# A fitted model's guesses for known or invented materials

[ML-r2SCAN+U and PBEsol+U] Cs6K5Cu2Mo4O22 in P3m1: electronic permittivity = 3.44
[ML-r2SCAN+U and HSE06] F6 Fe1 Pd1 in R3̄, rhombohedral: electronic permittivity = 3.40